Estimates for ideal, clean interfaces

Ibam SiS2(110) on Fm-3m CaO(100) by surrogate r2SCAN+rVV10 => work of separation 0.24 J/m^2
P21/m HfTe3(001) on P213 PtAl(100) by surrogate r2SCAN+rVV10 => work of separation 0.91 J/m^2
corundum-type Cr2O3(01-12) covered by orthorhombic Ta3S2(010) by surrogate r2SCAN+rVV10 (remark: this method failed a lab check: work of separation) => work of separation 0.52 J/m^2
HfGeO4(112)–CoAl(110) interface by surrogate r2SCAN+rVV10 (remark: this method failed a lab check: a work of adhesion's change between two substrates) => work of separation 2.21 J/m^2
orthorhombic PdGe(111) covered by hexagonal Nb2GaC(0001) by surrogate r2SCAN+rVV10 => work of separation 3.95 J/m^2
α-Ti3SiC2(0001) covered by orthorhombic AuSn4(010) by surrogate r2SCAN+rVV10 => work of separation 3.45 J/m^2
cubic ZrRu(100) covered by fcc Cu(110) by surrogate r2SCAN+rVV10 => work of separation 3.56 J/m^2
tetragonal AlInAs2(100) [zincblende (110)] covered by B2 YbIn(110) by surrogate r2SCAN+rVV10 (remark: this method failed a lab check: work of separation) => work of separation 1.4 J/m^2